Output of a DFT surrogate for real and hypothetical materials

At the ML-r2SCAN level, Co3Ir2Si(10-10) (space group P-3m1) shows a work function φ of 4.88 eV.

According to ML-r²SCAN+rVV10, Al2PdZr(001) (space group Pnma) has a work function φ of 4.33 eV.

At the ML-r2SCAN level, AuLa2O4(112) (space group I4/mmm) shows a work function φ of 4.62 eV.

According to ML-r2SCAN, Cr2U3Si3Sb10(0001) (space group P-6m2) has a work function φ of 4.57 eV.

According to ML-r2SCAN, Be4Fe(110) (space group I4/m) has a work function φ of 4.17 eV.

At the ML-r2SCAN level, Ru2CaAs2(101) (space group I4/mmm) shows a work function φ of 4.60 eV.

According to ML-r²SCAN+rVV10, the (100) surface of Co3Pt (space group P2/m) has a work function φ of 4.82 eV.

At the ML-r2SCAN level, the (101) surface of SeCo2CdSb2 (space group I-42d) shows a work function φ of 4.55 eV.